CdCoGd4 (space group F-43m, #216) by ML-DFT-r2SCAN → imaginary permittivity ε″ at 633 nm 19.5
La24Si2Ni3Ir9Rh7 (space group Cm, #8) by ML-DFT-r2SCAN → imaginary permittivity ε″ at 633 nm 19.7
Ni6Fe2CrBa2 (space group R-3m, #166) by ML-DFT-r2SCAN → imaginary permittivity ε″ at 633 nm 20.4
SIrGa4 (space group Cmcm, #63) by ML-DFT-r2SCAN → imaginary permittivity ε″ at 633 nm 16.6
Co8Nb3Mn4Ta15 (space group Cmmm, #65) by ML-DFT-r2SCAN → imaginary permittivity ε″ at 633 nm 30.2
BiHfS4 (space group C2/m, #12) by ML-r2SCAN+rVV10 → imaginary permittivity ε″ at 633 nm 3.0
Zn4Ag3MgSr2 (space group P4/mmm, #123) by ML-DFT-r2SCAN → imaginary permittivity ε″ at 633 nm 9.3
Hf6Ti (space group R-3m, #166) by ML-DFT-r2SCAN → imaginary permittivity ε″ at 633 nm 22.8